| Compound | Space group | Theory | Lowest photon energy with direct absorption coefficient α_dir ≥ 1 μm⁻¹ [eV] |
|---|---|---|---|
| Ba2 N2 Te1 | C2/c, no. 15 | ML-r2SCAN+rVV10 shifted to the HSE06 gap | 1.43 |